Values estimated by a neural network.

ML-r²SCAN+U and HSE06 gives Pb2ZnMoO6 (space group P2_1) an ε_∞ of 5.13.
ML-r²SCAN on a learned potential's paths gives V_C migration in Sc7W9C16 (space group R-3m) (path: the easiest) a migration energy ΔE_m of 2.99 eV.
ML-r²SCAN+rVV10 predicts that the (010) surface of PbGeP4N8 (space group Pc) has a surface formation energy of 1.64 J m-2.
ML-r2SCAN predicts that Re7Fe (space group Pmma) has a shear modulus μ of 180 GPa.
ML-r2SCAN gives amorphous Fe0.37Co0.36B0.27 (remark: a learned potential made the glass; the modulus is about 15% above a fully relaxed glass's) a Young's modulus of 198 GPa.
ML-r2SCAN gives the (001) surface of Si2O3Cl2 (space group C2) a surface formation energy of 0.07 J m-2.
ML-r2SCAN gives a crystalline Zr3Tl/ZrO2 stack (remark: a learned potential made the glass) an unrelaxed work of separation of 3.93 J m-2.
ML-RPBE gives a (11-20)-oriented surface of Ti2Mn3Sb2 (space group R3m) an adsorption energy of atomic nitrogen at the GGA-RPBE level of -1.65 eV.
ML-r²SCAN+rVV10 with HSE06 band edges predicts that the Fm-3m GeTe(100)/Fd-3m C(100) heterointerface, lattice match 4 has a VBO (GeTe relative to C) of 1.23 eV.
ML-r2SCAN predicts that MoNi10B3 (space group Fm-3m) has a resistivity ρ at 300 K of 40.1 μΩ·cm.
ML-r2SCAN predicts that the (001) surface of VNb2O4 (space group Cmcm) has a nitrogen adsorption energy calculated with the r²SCAN functional of -1.21 eV.
ML-r2SCAN predicts that crystalline Ta3Zr on amorphous HfO2 (remark: a learned potential made the glass; this method failed a lab check) has an effective work function of 3.68 eV.
an ML model of a learned potential predicts that amorphous silicon aluminum tantalum oxynitride (Si0.43Al0.29Ta0.28O1.039N0.637) has a mass density ρ_m of 4.55 g cm⁻³.
ML-r²SCAN+rVV10 gives AgMg(110) on BN(0001) (layered boron nitride structure) (remark: this method failed a lab check) an ideal work of separation (W_sep) of 0.30 J m-2.
ML-HSE06 gives Sb on S's site in Mg5SeS4 (space group I4/mmm) (remark: further charges may be stable) a (+/0) donor level above the valence band of 1.16 eV.
ML-r²SCAN+rVV10 gives C19H12F5NO2S (space group P-1) an effective mass of electrons of 7.8 m_0.